Surrogate-model predictions

At the estimated r2SCAN+rVV10 level, the ZnSe(110)/LiO(10-10) interface shows a W_sep of 0.24 J/m^2.
According to estimated r2SCAN+rVV10, R-3m Bi3Se4(0001) on P-3m1 Sm2O2S(0001) (remark: this method failed a lab check: work of separation) has a W_sep of 0.43 J/m^2.
According to estimated r2SCAN+rVV10, the ScAuSn(110)/HfS2(0001) interface has a W_sep of 0.74 J/m^2.
At the estimated r2SCAN+rVV10 level, the IrGe4(0001)/NbB(010) interface shows a W_sep of 4.06 J/m^2.
According to estimated r2SCAN+rVV10, I-4 Ti3Ge(101) on P63/mmc Ti(0001) has a W_sep of 4.08 J/m^2.
At the estimated r2SCAN+rVV10 level, the SrMg2As2(0001)/CeO2(110) interface shows a W_sep of 1.74 J/m^2.
At the estimated r2SCAN+rVV10 level, the YbIn(110)/Sn(100) interface shows a W_sep of 1.49 J/m^2.
At the estimated r2SCAN+rVV10 level, the WC(10-10)/Ba3Nb2O8(01-12) interface (remark: this method failed a lab check: work of separation) shows a W_sep of 0.78 J/m^2.
According to estimated r2SCAN+rVV10, the Ru(10-11)/SiO2(110) [I-42d] interface (remark: this method failed a lab check: work of separation) has a W_sep of 1.85 J/m^2.
According to estimated r2SCAN+rVV10, Pm-3m NdZn(100) on Fm-3m ThP(100) has a W_sep of 1.8 J/m^2.
According to estimated r2SCAN+rVV10, the TbN(100)/Na2PtO2(001) interface has a W_sep of 0.88 J/m^2.
At the estimated r2SCAN+rVV10 level, the TiNiSn(110)/tetragonal GeO2(110) interface shows a W_sep of 1.67 J/m^2.
At the estimated r2SCAN+rVV10 level, the BaCu2O2(001)/LaYO3(100) interface shows a W_sep of 1.14 J/m^2.
According to estimated r2SCAN+rVV10, the MgGeAs2(001)/CsF(100) interface has a W_sep of 0.29 J/m^2.
At the estimated r2SCAN+rVV10 level, P6/mmm TiB2(10-12) on F-43m BAs(100) (remark: this method failed a lab check: work of separation) shows a W_sep of 3.36 J/m^2.
According to estimated r2SCAN+rVV10, the Ag(100)/MoB(001) interface has a W_sep of 2.5 J/m^2.
At the estimated r2SCAN+rVV10 level, Fm-3m Na2Te(110) on C2/m BaBiO3(010) shows a W_sep of 0.78 J/m^2.
At the estimated r2SCAN+rVV10 level, Pm-3m TlBr(110) on R-3m CuAlO2(01-12) shows a W_sep of 0.52 J/m^2.
At the estimated r2SCAN+rVV10 level, P63/mmc Er(0001) on Pbcn W2C(101) shows a W_sep of 4.3 J/m^2.
At the estimated r2SCAN+rVV10 level, Fm-3m Au(111) on Fd-3m ScNi2(111) shows a W_sep of 3.28 J/m^2.
At the estimated r2SCAN+rVV10 level, the Cu3Al(001)/Ba2OTe(001) interface (remark: this method failed a lab check: work of separation) shows a W_sep of 0.75 J/m^2.
According to estimated r2SCAN+rVV10, the ZnWO4(010)/BaTiF6(01-12) interface has a W_sep of 0.63 J/m^2.
According to estimated r2SCAN+rVV10, Mg(0001) in contact with Pd2Si(0001) (Fe2P type) (remark: this method has passed no lab check, and failed one on pairs that react) has a W_sep of 2.42 J/m^2.
At the estimated r2SCAN+rVV10 level, the Ti3SiC2(0001)/ZrSi(010) interface shows a W_sep of 4.17 J/m^2.
According to estimated r2SCAN+rVV10, the ZrTe(10-10)/K2S(111) interface (remark: this method failed a lab check: work of separation) has a W_sep of 0.23 J/m^2.
According to estimated r2SCAN+rVV10, the CoSn(10-10)/Sc2C(01-11) interface has a W_sep of 2.67 J/m^2.
At the estimated r2SCAN+rVV10 level, the Zr3Ge(100)/SrO(100) interface (remark: this method failed a lab check: work of separation) shows a W_sep of 1.38 J/m^2.
At the estimated r2SCAN+rVV10 level, the RuO2(100)/Bi4Si3O12(110) interface (remark: this method failed a lab check: work of separation) shows a W_sep of 1.17 J/m^2.
According to estimated r2SCAN+rVV10, the Ni3C(01-12)/Ti(0001) interface has a W_sep of 5.25 J/m^2.
According to estimated r2SCAN+rVV10, the Na(110)/NiSb(10-10) interface has a W_sep of 1.25 J/m^2.
According to estimated r2SCAN+rVV10, the hexagonal CdS(11-20)/HfGeO4(001) interface has a W_sep of 0.6 J/m^2.
At the estimated r2SCAN+rVV10 level, Sr(001) in contact with PdSi(011) (MnP type) (remark: this method has passed no lab check, and failed one on pairs that react) shows a W_sep of 2.12 J/m^2.